Estimated by a model fitted to DFT

{"formula": "LiPd(0001)/NbTe4(100) interface", "xc": "estimated r2SCAN+rVV10", "work of separation W_sep [J m-2]": 1.73}
{"formula": "Nb3S4(11-20)/GaAs(110) interface", "xc": "estimated r2SCAN+rVV10", "remark": "this method failed a lab check: work of separation", "work of separation W_sep [J m-2]": 0.42}
{"formula": "V2B3(111)/TaGe2(10-11) interface", "xc": "estimated r2SCAN+rVV10", "work of separation W_sep [J m-2]": 2.93}
{"formula": "NaBr(100)/SrO(100) interface", "xc": "estimated r2SCAN+rVV10", "work of separation W_sep [J m-2]": 0.38}
{"formula": "ThNi2(10-10)/Cs(100) interface", "xc": "estimated r2SCAN+rVV10", "work of separation W_sep [J m-2]": 1.09}
{"formula": "Pb(111)/SiO2(101) (α-cristobalite type) interface", "xc": "estimated r2SCAN+rVV10", "remark": "this method failed a lab check: a work of adhesion's change between two substrates", "work of separation W_sep [J m-2]": 0.21}
{"formula": "TiAl(101) on Al2SiO5(101) (andalusite structure)", "xc": "estimated r2SCAN+rVV10", "remark": "this method failed a lab check: a work of adhesion's change between two substrates", "work of separation W_sep [J m-2]": 1.22}
{"formula": "Tl(0001)/Sn-terminated 211 MAX-structured Ti2SnC(0001) interface", "xc": "estimated r2SCAN+rVV10", "remark": "this method has passed no lab check, and failed one on pairs that react", "work of separation W_sep [J m-2]": 1.18}
{"formula": "F-43m ZnSe(100) on Pa-3 SrN2O6(100)", "xc": "estimated r2SCAN+rVV10", "work of separation W_sep [J m-2]": 0.33}
{"formula": "Hf2S(0001)/TiRu(111) interface", "xc": "estimated r2SCAN+rVV10", "work of separation W_sep [J m-2]": 4.77}
{"formula": "TaC(100)/MoB2(10-14) interface", "xc": "estimated r2SCAN+rVV10", "work of separation W_sep [J m-2]": 2.49}
{"formula": "CuAu(110)/Ni3Se2(10-11) interface", "xc": "estimated r2SCAN+rVV10", "work of separation W_sep [J m-2]": 1.61}
{"formula": "ZrNi3(0001)/YNi2(111) interface", "xc": "estimated r2SCAN+rVV10", "work of separation W_sep [J m-2]": 4.03}
{"formula": "CsH(100)/monoclinic ZrO2(110) interface", "xc": "estimated r2SCAN+rVV10", "work of separation W_sep [J m-2]": 0.93}
{"formula": "ScPt3(111)/InSbS3(001) interface", "xc": "estimated r2SCAN+rVV10", "remark": "this method failed a lab check: work of separation", "work of separation W_sep [J m-2]": 1.62}
{"formula": "Cu(001)/FeB-structured TiB(210) interface", "xc": "estimated r2SCAN+rVV10", "remark": "this method has passed no lab check, and failed one on pairs that react", "work of separation W_sep [J m-2]": 3.65}
{"formula": "Zr(10-10)/CrSb(0001) interface", "xc": "estimated r2SCAN+rVV10", "work of separation W_sep [J m-2]": 3}
{"formula": "TaN(10-10) [P-6m2]/CrN(100) interface", "xc": "estimated r2SCAN+rVV10", "remark": "this method failed a lab check: work of separation", "work of separation W_sep [J m-2]": 3.89}
{"formula": "Al(001)/FeB-structured ZrSi(111) interface", "xc": "estimated r2SCAN+rVV10", "remark": "this method has passed no lab check, and failed one on pairs that react", "work of separation W_sep [J m-2]": 2.44}
{"formula": "Li2Te(111)/GaGeTe(0001) interface", "xc": "estimated r2SCAN+rVV10", "work of separation W_sep [J m-2]": 0.22}
{"formula": "I41/amd Sn(110) on R-3m PdCoO2(01-12)", "xc": "estimated r2SCAN+rVV10", "work of separation W_sep [J m-2]": 1.54}
{"formula": "LaGa2(10-11)/PtCoO2(01-12) interface", "xc": "estimated r2SCAN+rVV10", "work of separation W_sep [J m-2]": 2.21}
{"formula": "I4/mcm W5Si3(101) on P4/mmm CoPt(101)", "xc": "estimated r2SCAN+rVV10", "work of separation W_sep [J m-2]": 4.32}
{"formula": "Ba3SnO(100)/CuCl(100) interface", "xc": "estimated r2SCAN+rVV10", "remark": "this method failed a lab check: work of separation", "work of separation W_sep [J m-2]": 1.84}
{"formula": "Ca(001)/orthorhombic perovskite-structured CaZrO3(001) interface", "xc": "estimated r2SCAN+rVV10", "remark": "this method failed a lab check: a work of adhesion's change between two substrates", "work of separation W_sep [J m-2]": 1.06}
{"formula": "R3m NiS(11-20) on I4/m Nb21S8(110)", "xc": "estimated r2SCAN+rVV10", "work of separation W_sep [J m-2]": 3.79}
{"formula": "Pm-3m MgAg(110) on Ibam Ti6Ge5(010)", "xc": "estimated r2SCAN+rVV10", "work of separation W_sep [J m-2]": 1.93}
{"formula": "BaCO3(001)/ilmenite-type CaSnO3(01-12) interface", "xc": "estimated r2SCAN+rVV10", "work of separation W_sep [J m-2]": 1.01}
{"formula": "Pd4Se(110)/Ti5Te4(110) interface", "xc": "estimated r2SCAN+rVV10", "work of separation W_sep [J m-2]": 2.21}
{"formula": "TmOI(001)/KLaO2(10-14) interface", "xc": "estimated r2SCAN+rVV10", "work of separation W_sep [J m-2]": 0.36}
{"formula": "Hf2Si(101)/SrS(100) interface", "xc": "estimated r2SCAN+rVV10", "remark": "this method failed a lab check: work of separation", "work of separation W_sep [J m-2]": 1.26}
{"formula": "SmSI(0001)/SnS2(0001) interface", "xc": "estimated r2SCAN+rVV10", "work of separation W_sep [J m-2]": 0.16}